ML estimates for real and hypothetical materials (not first-principles results):

| Crystal | Symmetry | Case | Method | Remark | Result |
|---|---|---|---|---|---|
| CuAg2AsO4 | P1 | magnesium atom occupying a copper lattice site, in the growth regime where the defect forms most readily | ML-r2SCAN with HSE06 band edges | further charges may be stable | ΔH_f (E_F = E_VBM + E_g/2) 0.6 eV |
| melt-quenched amorphous Si0.49W0.4K0.11O2.235 | - | - | ML-r2SCAN meta-GGA | a learned potential made the glass | low-frequency dielectric constant 6.5 |
| a-SiO2/a-HfO2 heterostructure with a ternary oxide interlayer of 75 cation% Bi and 25 cation% Sm | - | - | ML-r2SCAN meta-GGA | a learned potential made the glass; this method failed a lab check; the HfO2 is largely crystalline | ΔV_T -0.67 V |
| SnCd7Li16Si8Se24S8 | Cm | - | ML-HSEsol | - | estimated energy gap 2.4 eV |